# A fitted model's guesses for materials that may not exist (not calculations)

[ML-r²SCAN+rVV10] amorphous Zn41Sn39In15Mg5 oxide (remark: a learned potential made the glass): density = 6.24 g/cm³
[ML-r²SCAN+rVV10] amorphous Hf0.8Te0.2O2 (remark: a learned potential made the glass): density = 8.42 g/cm³
[ML-r²SCAN+rVV10] amorphous Mo40Y39Hf21 oxide (remark: a learned potential made the glass): density = 6.14 g/cm³
[ML-r²SCAN+rVV10] amorphous Al48Zn31W21 oxide (remark: a learned potential made the glass): density = 4.89 g/cm³